Machine-learning estimates, not calculations

ML-r2SCAN+rVV10 predicts that the bcc W(110)/Zr₅Te₆(112̄0) interface has a work per unit area to separate the interface into two free surfaces of 3.03 J/m2.